Surrogate-model predictions

When I41/amd YSi2(001) on P42/mnm ZnF2(100) is calculated with ML-estimated r²SCAN+rVV10 (remark: this method failed a lab check: work of separation), the work per unit area to separate the interface into two free surfaces is 0.55 J/m².

When Mo(110) on top of OsB2(110) is calculated with ML-estimated r²SCAN+rVV10 (remark: this method has passed no lab check, and failed one on pairs that react), the reversible work per unit area to separate the interface into two free surfaces is 5.02 J/m².

When MoSi2(101)/monoclinic Ga2O3(100) is calculated with ML-estimated r²SCAN+rVV10 (remark: this method failed a lab check: work of separation), the work per unit area to separate the interface into two free surfaces is 0.96 J/m².

We ran ML-estimated r²SCAN+rVV10 on SrPd5(10-10)/BaHBr(001) (remark: this method failed a lab check: work of separation) and found that its work per unit area to separate the interface into two free surfaces is 0.73 J/m².

When YB12(100)/Na4OI2(001) is calculated with ML-estimated r²SCAN+rVV10 (remark: this method failed a lab check: work of separation), the work per unit area to separate the interface into two free surfaces is 0.31 J/m².

We ran ML-estimated r²SCAN+rVV10 on Au(111)/cubic BN(110) (remark: this method failed a lab check: work of separation) and found that its work per unit area to separate the interface into two free surfaces is 0.59 J/m².

We ran ML-estimated r²SCAN+rVV10 on WC(10-10)/YPtSb(100) (remark: this method failed a lab check: work of separation) and found that its work per unit area to separate the interface into two free surfaces is 2.66 J/m².

When SrMg(100)/AlN(10-10) is calculated with ML-estimated r²SCAN+rVV10 (remark: this method failed a lab check: work of separation), the work per unit area to separate the interface into two free surfaces is 1.62 J/m².